# Machine-learning estimates for materials that may not exist

R3c BiAlO3(11-20) with a P6/mmm ThNi2(0001) overlayer by ML-r2SCAN+rVV10 with HSE06 band edges (remark: this method failed a lab check) -> electron barrier 0.80 eV